Machine-learning estimates, not calculations

Task: estimate the estimated HSE06 result for the chlorine-magnesium pair (Cl(C)–Mg(C)) in 3C-SiC.
Answer: Eb for (Cl(C)-Mg(C))^{+} from Cl(C)^{2+} + Mg(C)^{-} (positive if bound) 2.58 eV

Q: What does estimated HSE06 give for Re on Al's site next to a vacancy of Al in wurtzite AlN [P63mc]?
A: The Eb for (Re(Al)-V(Al))^{3-} from Re(Al)^{0} + V(Al)^{3-} (positive if bound) is 0.57 eV.

Q: What does ML-estimated HSE06 give for the gallium-tantalum pair (Ga(In)–Ta(In)) in zinc-blende InP [F-43m, No. 216]?
A: The Eb for Fermi level at the valence band maximum (positive if bound) is 0 eV.

Q: What does ML-predicted HSE06 give for the aluminum-barium pair (Al(Hf)–Ba(Zr)) in monoclinic ordered Hf0.5Zr0.5O2 [Pc, No. 7] (an ordered alloy)?
A: The Eb for Fermi level in the middle of the gap (positive if bound) is 0.34 eV.

Task: estimate the ML-predicted HSE06 result for Hf on Ga's site next to O on N's site in wurtzite GaN [P63mc].
Answer: Eb for (Hf(Ga)-O(N))^{0} from Hf(Ga)^{+} + O(N)^{+} + 2 e⁻ (positive if bound) -0.25 eV

Q: What does ML-estimated HSE06 give for the iron-palladium pair (Fe(C)–Pd(C)) in cubic diamond (C)?
A: The Eb for (Fe(C)-Pd(C))^{+} from Fe(C)^{+} + Pd(C)^{0} (positive if bound) is 3.27 eV.

Task: estimate the estimated HSE06 result for the boron-yttrium pair (B(Al)–Y(Al)) in α-Al2O3 [R-3c, No. 167].
Answer: Eb for (B(Al)-Y(Al))^{+} from B(Al)^{+} + Y(Al)^{0} (positive if bound) 0.67 eV

Task: estimate the ML-HSE06 result for the lutetium-magnesium pair (Lu(Si)–Mg(Si)) in low quartz (SiO2).
Answer: Eb for (Lu(Si)-Mg(Si))^{0} from Lu(Si)^{0} + Mg(Si)^{0} (positive if bound) 3 eV

Q: What does estimated HSE06 give for the carbon-lithium pair (C(Si)–Li(Si)) in β-Si3N4?
A: The Eb for (C(Si)-Li(Si))^{5-} from C(Si)^{2-} + Li(Si)^{3-} (positive if bound) is -1.43 eV.

Q: What does ML-estimated HSE06 give for the tin-tellurium pair (Sn(In)–Te(O)) in bixbyite In2O3 [Ia-3, No. 206]?
A: The Eb for neutral defects (positive if bound) is 0.07 eV.

Task: estimate the surrogate HSE06 result for the lutetium-oxygen pair (Lu(Hf)–O(i)) in monoclinic HfO2.
Answer: Eb for (Lu(Hf)-O(i))^{3-} from Lu(Hf)^{-} + O(i)^{2-} (positive if bound) -0.13 eV

Q: What does ML-estimated HSE06 give for the lithium-platinum pair (Li(Si)–Pt(Si)) in Si-I?
A: The Eb for (Li(Si)-Pt(Si))^{-} from Li(Si)^{-} + Pt(Si)^{0} (positive if bound) is 2.15 eV.